Estimates from a network trained on simulations for materials that may not exist:

At the ML-r2SCAN level, Ca2HfO4 [P4122, #91] shows a ΔHf of -3.50 eV/atom.

At the ML-r2SCAN level, ZrY [P4/nmm] shows a ΔHf of 0.08 eV/atom.